However they are worded, all statements below give machine-learned estimates of the named method's results, not calculations or measurements. Some random noise has been added.

The value we adopt for the ML-estimated DFT (r2SCAN) segregation energy (dopant energy at the best interface site minus that inside the semiconductor) of a single Al interstitial located at the Si(100)/a-Y₀.₈Sr₀.₂O₁.₄ boundary (remark: an idealized interface; a learned potential made the glass) is -1.7 eV.
For the S_i defect at the interface of Er₅Si₃ on Si(100) (remark: an idealized interface), we find the ML-estimated DFT (r2SCAN) dopant segregation energy (positive if the dopant prefers the semiconductor interior to every interface site) to be about -6.0 eV.
The ML-estimated DFT (r2SCAN) value of the bulk-to-interface segregation energy for an interstitial Mo atom at the Sr/Si(110) interface (remark: an idealized interface) is about -1.34 eV.
If you need the best-site segregation energy for an interstitial Mn atom at the interface between AuSn (relaxed from COD 1510301) and Si(110) (remark: an idealized interface), ML-estimated DFT (r2SCAN) gives about -1.2 eV.
Entry for the B_i defect at the TiSb (relaxed from COD 1531830)/SiGe(100) interface (remark: an idealized interface): ML-estimated DFT (r2SCAN) solute segregation energy (energy with the dopant at its preferred interface site less that with it in the semiconductor) = -2.9 eV.
The table lists the ML-estimated DFT (r2SCAN) segregation energy per dopant atom for Ga substituting for Ge sitting between the C₄₉-TiSi₂ film and the Ge(100) surface (remark: an idealized interface) as -0.4 eV.
Method: ML-estimated DFT (r2SCAN); property: best-site segregation energy; structure: C at a site normally held by Si at an interface site in the TiNi₂Ga (relaxed from COD 1522461)/Si(100) stack (remark: an idealized interface); value: -0.5 eV.
Going by ML-estimated DFT (r2SCAN), the energy of segregation (dopant at the optimal interface site minus dopant in the semiconductor) for substitutional Zn on the Si site placed at the Yb-on-Si(110) interface (remark: an idealized interface) should be about -2.0 eV.
With ML-estimated DFT (r2SCAN), the interface segregation energy (lowest-energy interface site minus semiconductor bulk site) for a single Sc interstitial where LaRh₂ meets SiGe(100) (remark: an idealized interface) is about -2.2 eV.
